Neural-network predictions for real and hypothetical materials

orthorhombic RuGa2(001) on a tetragonal TeO2(100) substrate was studied in ML-r²SCAN+rVV10 (remark: this method failed a lab check), where its work per unit area to separate the interface into two free surfaces equals 1.14 J/m^2.

Within ML-r²SCAN+rVV10, cubic Au(110) on a cubic Pd(100) substrate (remark: this method failed a lab check) is found to have a work per unit area to separate the interface into two free surfaces of 3.25 J/m^2.

tetragonal ZrO2(001) on a tetragonal AlInAs2(100) [zincblende (110)] substrate was studied in ML-r²SCAN+rVV10 (remark: this method failed a lab check), where its work per unit area to separate the interface into two free surfaces equals 1.05 J/m^2.

Fm-3m LiI(100) on P21/c Ag2SiS3(001) was studied in ML-r²SCAN+rVV10 (remark: this method failed a lab check), where its work per unit area to separate the interface into two free surfaces equals 0.37 J/m^2.

Within ML-r²SCAN+rVV10, cubic Na(100) on a cubic TaIr3(111) substrate (remark: this method failed a lab check) is found to have a work per unit area to separate the interface into two free surfaces of 1.68 J/m^2.

tetragonal Pb2ZrTiO6(110) [perovskite (100)] on a cubic CdSe(110) substrate was studied in ML-r²SCAN+rVV10 (remark: this method failed a lab check), where its work per unit area to separate the interface into two free surfaces equals 0.61 J/m^2.

tetragonal Pb2ZrTiO6(110) [perovskite (100)] on an orthorhombic V2MoO8(010) substrate was studied in ML-r²SCAN+rVV10 (remark: this method failed a lab check), where its work per unit area to separate the interface into two free surfaces equals 1.54 J/m^2.

Within ML-r²SCAN+rVV10, P63/mmc PdTe(0001) on Im-3m Nb(110), fit 3 (remark: this method failed a lab check) is found to have a work per unit area to separate the interface into two free surfaces of 3.08 J/m^2.